# Neural-network predictions for materials that may not exist

According to ML-r²SCAN, a PdAs₂ contact to AlGaAs₂(001) has an interface energy per unit area of 0.99 J m-2.
According to ML-r²SCAN, a TaNi₃ contact to InAlP₂(110) has an interface energy per unit area of 0.83 J m-2.
According to ML-r²SCAN, a PdSn₄ contact to ZnSe(001) has an interface energy per unit area of 0.58 J m-2.
According to ML-r²SCAN, a V₂B₃ contact to AlAs(001) has an interface energy per unit area of 2.11 J m-2.